{"compound": "BL LiIO2", "method": "ML-r²SCAN+rVV10", "remark": "this method failed a lab check", "interfacial work of separation [J m⁻²]": 0.415}
{"compound": "Ga4AsSb3", "space_group": "R3m", "system": "(12-32) facet", "method": "ML-r²SCAN", "surface energy per unit area [J m⁻²]": 0.64}